Rough figures, taken from calculations and perturbed at random.

For a MgCl2/W0.5Mo0.5S2 van der Waals heterostructure (remark: this method failed a lab check: barrier for holes), we find the approximate r²SCAN+rVV10 with HSE06 band edges VBM of the bottom layer relative to the top layer to be about 3.4 eV.
The short answer is that the approximate HSE06 binding energy of the complex (positive = bound) for (Si_Al–V_Al)²⁻ from Si_Al¹⁺ + V_Al³⁻ for a complex of silicon on the aluminum site and an aluminum vacancy in wurtzite AlN (P63mc) (remark: v_Al can rearrange into a lower defect) is 1.9 eV.
We report the approximate r²SCAN+rVV10 (VASP, on a learned potential's structure, coarse mesh) ΔE_seg per defect for the Rh Σ7(123) GB with interstitials H (site 1) and S (site 3) plus substitutional solutes H (expanded site) and P (compressed site) as about -1.1 eV.
Approximate r2SCAN 3D migration energy barrier E_m for iron diffusing interstitially in rock salt MgO (q = +2, unpaired electrons: 4): about 0.3 eV.
Evaluating the binding energy of the complex (positive = bound) for (Si_In–Zr_In)²⁺ from Si_In¹⁺ + Zr_In¹⁺ for a complex of silicon on the indium site and zirconium on the indium site in bixbyite In2O3 (Ia-3) with approximate PBE0 gives about -0.14 eV.
For a film of hexagonal Ta2GaC(0001) on cubic AlP(110) (remark: this method failed a lab check: work of separation), the interface separation energy at the approximate r²SCAN+rVV10 level of theory is 2.90 J m⁻².
Method: approximate r2SCAN; property: segregation energy from bulk Si0.5Ge0.5; structure: substitutional C on Ge or Si sites at the Si0.5Ge0.5/Ge(001) interface (0.78·10¹⁴ at./cm²) (remark: the alloy is an ordered stand-in); value: about -0.01 eV.
Approximate r2SCAN | titanium diffusing interstitially in zinc blende TeZn (q = +1, unpaired electrons: 3) | 3D migration energy barrier E_m | 1.5 eV
With approximate HSE06, the segregation energy from bulk In0.25Ga0.75N for Se in place of N at the interface of In0.25Ga0.75N on GaN(0001) (2.85×10¹⁴ per cm²) is -0.1 eV.
When a complex of carbon on the oxygen site and germanium on the indium site in c-In2O3 (remark: the host may rearrange around C_O–Ge_In(+7); C_O–Ge_In(+7) may not be converged) is treated with approximate HSE06, the metastable transition level (6+/7+) above E_v is 1.4 eV.
When Ta migration by the interstitial mechanism in Ga2O3 (C2/m, β-phase, charge +3) (remark: In r2SCAN a form with the displaced host atom further from the guest, or the host further rearranged, lies up to 0.5 eV below the lowest compact form) is treated with approximate r2SCAN, the E_mig along [0 0 1] is 1.18 eV.
In the case of Pnma Sr2Sn(001) on R-3m Ba3As2O8(01-12), the CBM of the film relative to the substrate from approximate r²SCAN+rVV10 with HSE06 band edges is about -0.4 eV.
Turning to the C_Si defect coordinated to 2 Ge and 2 Si at site 1 in plane 2 of Si0.5Ge0.5/a-Ti0.50(Si,Ge)0.50 junction sample 17, the approximate r²SCAN (VASP, relaxed) segregation energy relative to the bulk amounts to 0.0 eV.
System: substitutional Zn on Ge or Si sites at the Ge/Si0.25Ge0.75(001) interface (1.59·10¹⁴ at./cm²) (remark: the alloy is an ordered stand-in); functional: approximate HSE06; segregation energy from bulk Si0.25Ge0.75: -0.17 eV.
Estimated triple donor level (2+/3+) below E_c for Cl on C's site next to Ti on Si's site in 4H-SiC (P63mc) (approximate HSE06): 1.96 eV.
